Estimates from a network trained on simulations for real and hypothetical materials (not calculations).

Mg$_4$TeSe$_2$S in P$\bar{4}$m2, No. 115, point defect Va$_{\mathrm{S}}^{0}$, in the sulfur-rich limit / ML-r2SCAN+rVV10 / formation energy 4.88 eV
Sr$_6$Hf$_3$Bi$_2$Se$_{13}$S$_3$ in P312, No. 149 / ML-r2SCAN+rVV10 / formation energy -1.69 eV per atom
copper containing dissolved titanium at 450 kelvin / ML-r2SCAN / free energy of segregation to grain boundaries -0.46 eV
Mn14H14CdCl2N2O in P-1 / ML-r2SCAN+rVV10 / hole mass 6.9 m_e
Na$_2$HgGeSe$_4$ in Pmn2$_1$, No. 31, point defect Ni$_{\mathrm{Na}}$ / ML-HSE06 (remark: further charges may be stable) / transition level above valence band (+1/0) 1.11 eV
C$_{16}$H$_{13}$FO in P$\bar{1}$, No. 2 / ML-r2SCAN+rVV10 / hole mass 9.2 m_e
C$_6$H$_{13}$Cl$_3$MnN$_2$ in P2$_1$, No. 4 / ML-r2SCAN+rVV10 / electron effective mass 19.8 electron masses
ZnTiO$_3$(0001) with a Cu(001) overlayer / ML-r2SCAN+rVV10 with HSE06 band edges / electron barrier 1.83 eV
ScGeF$_7$ in I222, No. 23 / ML-r2SCAN / static dielectric constant 7.0
RhSF in P2$_1$/c, No. 14, (011) facet / ML-r2SCAN / ionization energy 6.07 eV
Bi$_2$RhSe$_4$Cl in C2/m, No. 12 / ML-HSE06 / estimated band gap 1.13 eV
MgPd$_6$Pt$_6$ in I4/mmm, No. 139 / ML-r2SCAN / plasma frequency 4.84 eV
amorphous As$_{31}$Se$_{31}$Si$_{28}$Ge$_{10}$ / ML-r2SCAN+rVV10 (remark: a learned potential made the glass) / formation energy -0.10 eV/atom
PtInSi$_2$ in Cmce, No. 64, (131) facet / ML-r2SCAN / work function 4.51 eV
amorphous Sb$_{58}$Te$_{18}$Se$_{14}$Si$_{10}$ / ML-r2SCAN+rVV10 (remark: a learned potential made the glass) / Young's modulus 25.8 GPa
SrBr$_2$F$_8$ in I$\bar{4}$, No. 82 / ML-r2SCAN / shear modulus 8.9 GPa